Machine-learning estimates, not calculations

With estimated r2SCAN, we obtain for O-vacancy-assisted migration of O-site As in bixbyite Sc2O3 (space group Ia-3, No. 206) (1- charge state) a migration barrier of 3.17 eV.